Y5Mg2SiN5 [P-3m1] by ML-r²SCAN => unscreened intraband plasma energy 2.7 eV
Ti2Al4V5Mo8Rh [P-6m2] by ML-r²SCAN => absorption cross section per particle volume (C_abs/V) for a small sphere immersed in water, 700 to 1350 nm 3.4 μm²/μm³